| Compound | Space group | Theory | Modulus of elasticity in shear [GPa] |
|---|---|---|---|
| Zr6IrBi2 | P-62m | ML-r2SCAN | 59 |